Within ML-DFT (r2SCAN), YIr4S8 (C2/m) is found to have an E_form of -0.86 eV/atom.

Within ML-DFT (r2SCAN), β-Ga2O3(001) contacted by VNi2 is found to have an interface energy of 1.33 J m⁻².

Pd(001) on top of Ta-ended TaN(10−11) (tungsten carbide structure) was studied in ML-r2SCAN+rVV10 (remark: this method failed a lab check), where its work of separation equals 5.10 J m⁻².

Within ML-r2SCAN+rVV10 with HSE06 band edges, the Al(111)/BaAgP(10-10) interface (remark: this method failed a lab check) is found to have an electron barrier height of 0.63 eV.

Within ML-DFT (r2SCAN), a dilute Mn solute in Ba (Im-3m) is found to have a solution energy relative to the elemental solute of 0.96 eV.

Rb2SnIBr5 (I4mm) was studied in ML-hybrid DFT (HSE06), where its predicted band gap equals 1.67 eV.

Ba3Sr9Pd8Ru12 (P4/m) was studied in ML-DFT (r2SCAN), where its shear modulus G equals 25.2 GPa.

Within ML-DFT (r2SCAN), SnPdLa (F-43m, No. 216) is found to have a predicted band gap of 0.00 eV.

Within ML-r2SCAN+rVV10, Li2Sr7Se7S (P-3m1, No. 164) is found to have a CBM effective mass of 0.47 m_e.

amorphous Ta2O5/Sc2O3/ZrO2-doped TiO2 (15 mol% Ta2O5, 4.8 mol% Sc2O3 and 3.6 mol% ZrO2) was studied in ML-r2SCAN with HSE06's shift (remark: a learned potential made the glass; this method failed a lab check), where its predicted Tauc gap equals 4.16 eV.

Within ML-r2SCAN+rVV10, Ti18SiGeAs16 (P4/nmm) is found to have a Drude plasma energy ħΩ_p of 3.17 eV.

Within ML-DFT (r2SCAN), Mo5Nb2 (R-3m, No. 166) is found to have a shear modulus G of 105 GPa.

TiN(001) on top of LaB6(111) (calcium hexaboride type) was studied in ML-r2SCAN+rVV10 (remark: this method failed a lab check), where its work of separation equals 1.20 J m⁻².

F-43m BP(110) on Cmce Bi2TeO6(010) was studied in ML-r2SCAN+rVV10 (remark: this method failed a lab check), where its work of separation equals 2.69 J m⁻².

Within ML-DFT (r2SCAN), V2AgKO4F4 (P2/c, No. 13) is found to have an E_form of -2.56 eV/atom.

Within ML-DFT (r2SCAN), AlPO2S2 (P42/m, No. 84) is found to have a mean κ_lat at room temperature with no phonon–isotope scattering (r2SCAN phonon BTE) of 4.3 W/m-K.

Within ML-DFT (r2SCAN), amorphous N89B11 oxynitride with 69% N (remark: a learned potential made the glass) is found to have a static relative permittivity ε_r of 6.22.

Within an ML model of a dielectric-dependent hybrid + spin-orbit coupling, the BiScO3/K0.5Na0.5Ta0.75Nb0.25O3 heterojunction, pseudomorphic on NaTa0.5Nb0.5O3(001) (remark: this method failed a lab check) is found to have a conduction-band edge of K0.5Na0.5Ta0.75Nb0.25O3 above that of BiScO3 of -0.84 eV.

The (100) face of PdAsS (P213, No. 198) was studied in ML-RPBE, where its ΔE_O (RPBE) equals 1.42 eV.

Ag migration by the interstitial mechanism in Mg6In3Ag9As2S20 (Pmn21) (charge: 1, path: the easiest) was studied in ML-r2SCAN on a learned potential's paths, where its migration barrier equals 0.23 eV.

MoCaSr2O6 (P21/c, No. 14) (T/K = 300) was studied in ML-DFT (r2SCAN), where its isotope-pure lattice thermal conductivity (LTC) equals 2.45 W/m-K.

Within ML-DFT (r2SCAN), In2O5Ti (Cmcm, No. 63) is found to have an electronic part of the relative permittivity at the r²SCAN level of 4.43.

ordered KTe0.5S1.5 (P21/c, No. 14) was studied in ML-hybrid DFT (HSE06), where its predicted band gap equals 3.25 eV.

ordered Hf0.5Zr1.5C (Imm2, No. 44) was studied in ML-DFT (r2SCAN), where its predicted band gap equals 0.00 eV.